MgMnAs$_2$O$_7$ (P2$_1$/c, #14), neutral V$_{O}$, O-rich | ML-r2SCAN+U | formation energy 2.13 eV
Sr4Se3S (Pc), neutral S vacancy, S-rich | ML-r2SCAN | formation energy 5.44 eV
Ag$_2$Na$_2$TeS$_3$ (C2, #5), neutral V$_{S}$, S-rich | ML-r2SCAN+rVV10 | formation energy 1.09 eV
TaCo$_2$ (I4/mmm, #139), neutral V$_{Ta}$, Ta-rich | ML-r2SCAN | formation energy 3.07 eV
K$_3$AsSe$_4$ (Pmn2$_1$, #31), neutral V$_{As}$, As-rich | ML-r2SCAN | formation energy 2.44 eV
Hf$_4$Zr$_8$Ga$_2$Pb$_3$AuC$_6$ (P$\bar{1}$, #2), neutral V$_{Zr}$, Zr-rich | ML-r2SCAN | formation energy 4.38 eV
AgPbZrNbO$_6$ (R3, #146), neutral V$_{O}$, O-rich | ML-r2SCAN | formation energy 4.73 eV
YAu$_2$Ga$_2$ (P4/nmm, #129), neutral V$_{Au}$, Au-rich | ML-r2SCAN | formation energy 0.98 eV
RbBa$_3$Cd$_4$Ir$_4$Ta$_4$O$_{24}$ (P$\bar{4}$3m, #215), neutral V$_{O}$, O-rich | ML-r2SCAN | formation energy 3.68 eV
K$_2$Pa$_2$PuSe$_6$ (C2/m, #12), neutral V$_{Se}$, Se-rich | ML-r2SCAN | formation energy 4.36 eV
Sc$_5$Ge$_4$ (Cmce, #64), neutral V$_{Sc}$, Sc-rich | ML-r2SCAN | formation energy 2.75 eV
Lu5S2 (C2/c), neutral Lu vacancy, Lu-rich | ML-r2SCAN | formation energy 1.49 eV
Al$_5$Sb$_3$Se$_3$ (Pmm2, #25), neutral V$_{Se}$, Se-rich | ML-r2SCAN | formation energy 3.03 eV
Li$_2$SrTiO$_4$ (I$\bar{4}$2m, #121), neutral V$_{O}$, O-rich | ML-r2SCAN+rVV10 | formation energy 6.57 eV
Co$_2$N (P$\bar{3}$1m, #162), neutral V$_{N}$, N-rich | ML-r2SCAN | formation energy 0.26 eV
InAlN2 (P-4m2), neutral Al vacancy, Al-rich | ML-r2SCAN | formation energy 9.22 eV
FeCoB$_2$ (Amm2, #38), neutral V$_{B}$, B-rich | ML-r2SCAN | formation energy 0.71 eV
TlPrP$_2$S$_7$ (P2$_1$/c, #14), neutral V$_{Tl}$, Tl-rich | ML-r2SCAN+rVV10 | formation energy 2.45 eV
Sc$_3$MnSi$_2$ (Pnma, #62), neutral V$_{Sc}$, Sc-rich | ML-r2SCAN | formation energy 2.69 eV
Ta$_2$W$_2$O$_{11}$ (P2$_1$/c, #14), neutral V$_{O}$, O-rich | ML-r2SCAN | formation energy 4.40 eV
Sr$_2$BiFeS$_5$ (P1, #1), neutral V$_{Sr}$, Sr-rich | ML-r2SCAN+rVV10 | formation energy 6.61 eV
Au$_4$InSn$_5$ (Immm, #71), neutral V$_{Au}$, Au-rich | ML-r2SCAN | formation energy 0.69 eV
Rh3S2 (Cmcm), neutral S vacancy, S-rich | ML-r2SCAN | formation energy 2.76 eV
Lu2Cu2Mg (P4/mbm), neutral Cu vacancy, Cu-rich | ML-r2SCAN | formation energy 0.80 eV